{"formula": "I41/amd TiO2(112) on Pnma LaScO3(100)", "xc": "ML-r2SCAN+rVV10 with HSE06 band edges", "ΔEv (TiO2 relative to LaScO3) [eV]": -0.08}
{"formula": "triclinic Be4CdP4PbO16", "sg": "P-1", "xc": "ML-r2SCAN meta-GGA", "ion-clamped dielectric constant": 2.98}
{"formula": "chalcopyrite MgSnSb2", "case": "Fe-for-Sb substitution, defect formation energy minimized over growth conditions", "xc": "ML-r2SCAN+rVV10 with HSE06 band edges", "remark": "further charges may be stable", "defect formation enthalpy with the Fermi energy at midgap [eV]": 2.34}
{"formula": "LaMgZnH3S5", "sg": "F222", "xc": "ML-r2SCAN meta-GGA", "average linear thermal expansivity at room temperature [ppm/°C]": 13.6}
{"formula": "hexagonal RbBiF3", "sg": "P6_3/mmc", "xc": "ML-r2SCAN+rVV10", "modulus of rigidity (G) [GPa]": 11.5}
{"formula": "orthorhombic Li2FeF4", "sg": "Pmmm", "xc": "ML-r2SCAN+U and HSE06", "ion-clamped dielectric constant": 2.15}
{"formula": "crystalline Mo3WN4 gate electrode on a-Al2O3, with 7 interfacial O atoms per nm²", "xc": "ML-r2SCAN meta-GGA", "remark": "a learned potential made the glass; this method failed a lab check", "effective work function (EWF) [eV]": 5.78}
{"formula": "trigonal Li2HfN2", "sg": "P-3m1", "xc": "ML-r2SCAN meta-GGA", "static k value": 33.0}